Estimated by a model fitted to DFT

Compound & Symmetry & Case & Theory & Binding energy of the -3 complex [eV] \\
\hline
monoclinic HfO2 & P21/c & Ti on Hf's site next to W on Hf's site & surrogate HSE06 & -0.37 \\